formula & method & remark & electron Schottky barrier [eV] \\
\hline
monolayer SnO contacted by W (100) & ML-r2SCAN+rVV10 with HSE06 band edges & this method failed a lab check & 2.01 \\
monolayer PtS$_{2}$ contacted by NbS$_{2}$ & ML-r2SCAN+rVV10 with HSE06 band edges & this method failed a lab check & 1.78 \\
monolayer SnO on IrTe2 & ML-r2SCAN+rVV10 with HSE06 band edges & this method failed a lab check & 2.26 \\
monolayer MoTe$_{2}$ contacted by Nb (100) & ML-r2SCAN+rVV10 with HSE06 band edges & this method failed a lab check & 0.66 \\
monolayer WSe$_{2}$ contacted by Au (111) & ML-r2SCAN+rVV10 with HSE06 band edges & this method failed a lab check & 0.93 \\
monolayer SnSe$_{2}$ contacted by Pb (110) & ML-r2SCAN+rVV10 with HSE06 band edges & this method failed a lab check & 0.05 \\
monolayer PtS$_{2}$ contacted by ZrC (100) & ML-r2SCAN+rVV10 with HSE06 band edges & this method failed a lab check & 0.60 \\
monolayer GaTe on Cd(10-10) & ML-r2SCAN+rVV10 with HSE06 band edges & this method failed a lab check & 0.53 \\
monolayer arsenene contacted by Pd (110) & ML-r2SCAN+rVV10 with HSE06 band edges & this method failed a lab check & 0.98 \\
monolayer SnS$_{2}$ contacted by TiN (110) & ML-r2SCAN+rVV10 with HSE06 band edges & this method failed a lab check & 0.42 \\
monolayer α-In$_{2}$Se$_{3}$ (octahedral In down) contacted by TiC (100) & ML-r2SCAN+rVV10 with HSE06 band edges & this method failed a lab check & -0.37 \\
monolayer MoSe$_{2}$ contacted by Zn (0001) & ML-r2SCAN+rVV10 with HSE06 band edges & this method failed a lab check & 0.57 \\
monolayer phosphorene on Sn(100) & ML-r2SCAN+rVV10 with HSE06 band edges & this method failed a lab check & 0.45 \\
monolayer InSe contacted by Cu (100) & ML-r2SCAN+rVV10 with HSE06 band edges & this method failed a lab check & 0.23 \\
monolayer Sb$_{2}$Te$_{3}$ contacted by Sn (101) & ML-r2SCAN+rVV10 with HSE06 band edges & this method failed a lab check & -0.15 \\
monolayer α-In$_{2}$Se$_{3}$ (tetrahedral In down) contacted by Ir (100) & ML-r2SCAN+rVV10 with HSE06 band edges & this method failed a lab check & 0.12 \\